ML-r2SCAN meta-GGA gives the (0001) Sr4Y2Mn3Al9 surface (space group P-3m1) a work function of 2.44 eV. ML-r2SCAN+rVV10 predicts that the (310) surface of Y3InC (space group Pm-3m) has a work function of 2.97 eV.